Estimates for ideal, clean interfaces

tetragonal Nb5Te4 (100) on an orthorhombic GeS (001) substrate
functional: ML-predicted r2SCAN+rVV10
remark: this method failed a lab check: work of separation
work of separation: 0.8 J/m²

Ce (001)/orthorhombic perovskite-structured LaScO3 (010) stack
functional: ML-predicted r2SCAN+rVV10
remark: this method failed a lab check: a work of adhesion's change between two substrates
work of separation: 2.2 J/m²

hexagonal PtSb (10-11) on a cubic TmIn3 (100) substrate
functional: ML-predicted r2SCAN+rVV10
work of separation: 2.5 J/m²

W (111) [Im-3m] on a cubic YbIn (111) substrate
functional: ML-predicted r2SCAN+rVV10
work of separation: 3 J/m²

Fm-3m Au(111) on Pnma YCuS2(001)
functional: ML-predicted r2SCAN+rVV10
remark: this method failed a lab check: work of separation
work of separation: 0.7 J/m²

I4/mmm Pt2Si(101) on Fddd RuAl2(001)
functional: ML-predicted r2SCAN+rVV10
remark: this method failed a lab check: work of separation
work of separation: 3.1 J/m²

trigonal CaCd2Sb2 (01-11) on a tetragonal MgH2 (110) substrate
functional: ML-predicted r2SCAN+rVV10
work of separation: 0.4 J/m²

P63/mmc Mg(0001) on Fd-3m SrPd2(111)
functional: ML-predicted r2SCAN+rVV10
work of separation: 1.6 J/m²

hexagonal LaZn5 (10-10) on a hexagonal Mg (10-10) substrate
functional: ML-predicted r2SCAN+rVV10
work of separation: 1.9 J/m²

R-3m NaScO2(0001) on Pnma CaTiO3(001)
functional: ML-predicted r2SCAN+rVV10
work of separation: 0.7 J/m²

orthorhombic ZrO2 (100) on an orthorhombic TcP3 (100) substrate
functional: ML-predicted r2SCAN+rVV10
work of separation: 1.1 J/m²

cubic GaAs (100) on a tetragonal K2HgO2 (001) substrate
functional: ML-predicted r2SCAN+rVV10
work of separation: 0.6 J/m²

tetragonal Ta5Ge3 (101) on a hexagonal GaN (11-20) substrate
functional: ML-predicted r2SCAN+rVV10
remark: this method failed a lab check: work of separation
work of separation: 2.8 J/m²

P-6m2 NbN(10-10) on Im-3m Mo(110)
functional: ML-predicted r2SCAN+rVV10
work of separation: 3.8 J/m²

cubic Cs2GeF6 (110) on a cubic Na3OCl (110) substrate
functional: ML-predicted r2SCAN+rVV10
work of separation: 0.5 J/m²

W (110)/TiSi2 (001) (C54 type) stack
functional: ML-predicted r2SCAN+rVV10
remark: this method has passed no lab check, and failed one on pairs that react
work of separation: 4.7 J/m²

cubic ZrN (100) on a monoclinic Sc2Si2O7 (110) substrate
functional: ML-predicted r2SCAN+rVV10
remark: this method failed a lab check: work of separation
work of separation: 1.6 J/m²

orthorhombic TiSi (110) on a cubic CsCl (110) substrate
functional: ML-predicted r2SCAN+rVV10
remark: this method failed a lab check: work of separation
work of separation: 0.6 J/m²

trigonal Ta2C (0001) on a hexagonal ZnO (0001)B substrate
functional: ML-predicted r2SCAN+rVV10
remark: this method failed a lab check: work of separation
work of separation: 4.1 J/m²

C2/c SrGeO3(11-1) on R-3m Sr3V2O8(01-12)
functional: ML-predicted r2SCAN+rVV10
work of separation: 0.9 J/m²

rhombohedral LiPb (11-20) on a cubic Fe (110) substrate
functional: ML-predicted r2SCAN+rVV10
work of separation: 2.1 J/m²

tetragonal In (110) on a rhombohedral RbDyO2 (10-11) substrate
functional: ML-predicted r2SCAN+rVV10
remark: this method failed a lab check: work of separation
work of separation: 0.8 J/m²

cubic Cr3Si (111) on a cubic ZrO2 (111) substrate
functional: ML-predicted r2SCAN+rVV10
remark: this method failed a lab check: work of separation
work of separation: 3 J/m²

trigonal SrZn2As2 (0001) on a tetragonal Ba2ZrS4 (001) substrate
functional: ML-predicted r2SCAN+rVV10
work of separation: 0.7 J/m²

cubic VH2 (110) on a hexagonal Ti (10-10) substrate
functional: ML-predicted r2SCAN+rVV10
work of separation: 4 J/m²

P-6m2 WN(10-12) on Immm K2PtS2(011)
functional: ML-predicted r2SCAN+rVV10
remark: this method failed a lab check: work of separation
work of separation: 1.7 J/m²

cubic PaIr3 (100) on a cubic Pt (111) substrate
functional: ML-predicted r2SCAN+rVV10
work of separation: 4.8 J/m²

cubic SrHg (100) on a tetragonal V3B2 (100) substrate
functional: ML-predicted r2SCAN+rVV10
work of separation: 2.3 J/m²

I-42d ZnSnAs2(100) on I-4 ZnIn2Se4(100)
functional: ML-predicted r2SCAN+rVV10
work of separation: 1.3 J/m²

hexagonal PbI2 (0001) [4H polytype] on a trigonal Mg4Ta2O9 (0001) substrate
functional: ML-predicted r2SCAN+rVV10
work of separation: 0.3 J/m²

Pn-3m SiC2N4(100) on Fm-3m CdO(100)
functional: ML-predicted r2SCAN+rVV10
work of separation: 1.3 J/m²

cubic Po (100) on a cubic HfW2 (110) substrate
functional: ML-predicted r2SCAN+rVV10
work of separation: 2.8 J/m²